## RhCr3O8 (rhodium chromium oxide) (space group C2/m)
ML-r2SCAN+U+rVV10 results
shear modulus: 68 GPa